# Surrogate-model predictions for possibly hypothetical materials (not first-principles results)

* Ba9Zr4TcO19 (P3m1, #156): ML-r²SCAN and HSE06 clamped-ion dielectric permittivity ε(∞) 4.1
* Na5H7S4O18 (P-1, #2): ML-hybrid DFT (HSE06) clamped-ion dielectric permittivity ε(∞) 2.2
* Cs2PbGe3O9 (P63/m, #176): ML-hybrid DFT (HSE06) clamped-ion dielectric permittivity ε(∞) 3.1
* CoFeTi2O6 (P1): ML-hybrid DFT (HSE06) clamped-ion dielectric permittivity ε(∞) 5.2